## AgScSnSeS2 in Cmcm, at 300 K
ML-r2SCAN+rVV10 results
isotopically pure lattice thermal conductivity: 1.09 W/(m·K)

## HfCa2S4 in Cmmm, T = 300 K
ML-r2SCAN results
isotopically pure lattice thermal conductivity: 6.0 W/(m·K)

## MgBeC in P4/nmm, temperature: 300
ML-r2SCAN+rVV10 results
isotopically pure average lattice thermal conductivity at 300 K (r2SCAN, BTE): 23.6 W/(m·K)

## lithium zinc phosphate (LiZnPO4) in P-1, T = 300 K
ML-r2SCAN+U results
isotopically pure lattice thermal conductivity: 4.8 W/(m·K)

## SnGe4Si3 in I-42m, temperature: 300
ML-r2SCAN results
isotopically pure average lattice thermal conductivity at 300 K (r2SCAN, BTE): 47 W/(m·K)

## PaRbAs2 in P21, T = 300 K
ML-r2SCAN results
isotopically pure lattice thermal conductivity: 1.82 W/(m·K)

## Gd5MnLa3O14 in P321, T = 300 K
ML-r2SCAN+U results
isotopically pure lattice thermal conductivity: 2.47 W/(m·K)

## Na5Rb3Cs2O5 in P21/m, T = 300 K
ML-r2SCAN+rVV10 results
isotopically pure lattice thermal conductivity: 1.02 W/(m·K)

## Ni4SmLaSb2O12 in P-1, T = 300 K
ML-r2SCAN results
isotopically pure lattice thermal conductivity: 4.1 W/(m·K)

## La3Y3Al2V2Se14 in Pc, at 300 K
ML-r2SCAN+rVV10 results
isotopically pure lattice thermal conductivity: 0.76 W/(m·K)

## Y2MgSiO6 in P21/c, at 300 K
ML-r2SCAN+U results
isotopically pure lattice thermal conductivity: 7.8 W/(m·K)

## OsSrCs2O6 in Fm-3m, T = 300 K
ML-r2SCAN results
isotopically pure lattice thermal conductivity: 3.16 W/(m·K)

## disilicon tritelluride (Si2Te3) in R-3, temperature: 300
ML-r2SCAN+D4 results
isotopically pure average lattice thermal conductivity at 300 K (r2SCAN, BTE): 0.78 W/(m·K)

## Mg3Sb2As4 in I4122
ML-r2SCAN+rVV10 results
isotopically pure average lattice thermal conductivity at 300 K (r2SCAN, BTE): 3.5 W/(m·K)

## Al3GaCaOAs4 in P-1, temperature: 300
ML-r2SCAN results
isotopically pure average lattice thermal conductivity at 300 K (r2SCAN, BTE): 5.8 W/(m·K)

## KAlP2S7 in C2, temperature: 300
ML-r2SCAN+rVV10 results
isotopically pure average lattice thermal conductivity at 300 K (r2SCAN, BTE): 0.74 W/(m·K)